Estimates, from a fitted model

Columns: ML-estimated thermal conductivity λ [W/(m K)]; ML-estimated Debye temperature θ_D [K]
Hf$_2$O$_9$V$_2$: 6.1 400
P$_3$Sr$_3$Zn: 1.7 310
MnPS: 9 480
Co0.96Fe0.04As: 10 400
H$_2$S$_2$Sr: 3.9 240
InNaOSe: 2.5 240
F$_6$K$_2$Se: 1.0 230
Hf$_{0.1}$Zr$_{0.9}$Se$_2$: 4.5 220